Estimated by a model fitted to DFT

Crystal	Symmetry	Case	Functional	Remark	Result
c-Si	-	extra, interstitial lithium atom beside a fluorine interstitial	surrogate HSE06	-	binding energy associated with F_i(+1) + Li_i(+1) → F_i–Li_i(+2) -0.14 eV
α-Al2O3	-	F_O substitution paired with Re at an Al site	estimated HSE06	shallow levels aren't counted	+3/+2 level relative to the VBM 2.4 eV
monoclinic ZrO2	P21/c	N on O's site next to interstitial Cu	estimated HSE06	-	Fermi-level-dependent binding energy at the conduction band's bottom 0.15 eV
InGaZnO4	P2/m	Al_In-Ti_Ga complex, an ordered alloy	surrogate HSE06	-	charge-neutral pair binding energy 0.06 eV
Hf0.5Zr0.5O2 in hafnia's polar orthorhombic form, with Hf and Zr in alternate (001) planes	-	complex of the Ti_Hf substitutional defect and Sr at a site normally held by Zr at nearest-neighbour separation	ML-estimated HSE06	-	binding energy (positive if they attract) (between neutral defects) 0.66 eV
monoclinic HfO2	P21/c	interstitial C atom and the H_i defect on neighbouring sites	ML-estimated HSE06	-	pair binding energy at total charge -1 1.85 eV
C54 TiSi2	-	C_Si–V_Si pair	surrogate r2SCAN	-	migration barrier 1.03 eV
CuAu-type InGaAs2	-	vacancy on the As sublattice paired with the Co interstitial at nearest-neighbour distance, an ordered alloy	estimated HSE06	-	binding energy, neutral complex from neutral partners 0.48 eV
rutile GeO2	-	diffusing Co interstitials carrying total charge 0	surrogate HSE06	-	diffusion barrier 0.18 eV
germanium	-	As on Ge's site next to Te on Ge's site	ML-estimated HSE06	shallow levels aren't counted	transition level for +3/+2 relative to the VBM 0.14 eV
WC-type TaN	-	diffusion of nitrogen-site vanadium via nitrogen vacancies	surrogate r²SCAN	-	migration barrier 4.78 eV
BN	-	Au_i in charge state -1, zinc-blende	ML-estimated HSE06	-	hopping barrier for long-range diffusion 2.69 eV